Estimates, from a fitted model

compound | ML-estimated total thermal conductivity [W m⁻¹ K⁻¹]
Ba2Pt3O8 (space group R-3m): 5.7
TlZnGaTe3: 0.73
Ni4TeAs2: 12
Y2P7S12 (space group P-6): 2.0
Nb2Hg3Cl16: 0.58
Cs2LiBiCl6 (space group Fm-3m): 0.40
SCuSbCl2: 1.0
LaYbTe3: 0.8
GePt2Se3: 6.5
Sc0.98Dy0.02I3: 1.0
AlGeTe3: 1.1
Zr0.71Ti0.29CoSb: 12
K3SmBr6 (space group R-3): 0.77
H2Ba(SeO4)2: 1.4
EuNi4As2: 9
Sr3CaSn2O6: 1.5
Cu6Ge3SeS8: 1.3
Si3N3.71Se0.165O0.055: 30
LiCr0.92Sn1.08S4: 1.2
Sr3YTi4O12: 2.8
Rb3Bi2I6Cl3: 0.24
Ca5In0.02Al1.98Sb6: 1.4
Zr2.46Hf0.54WN6: 4.1
In4GeTe4: 0.67
Fe3S2: 3.6
MnInNi: 16
GeAs2S4: 1.7
BeAl1.99Cr0.01O4: 31
K3Te2O3F5: 0.9
Pr0.99La0.01VO4: 6.1
Li2SmLuF8: 3.5
La2BeIrO6: 3.3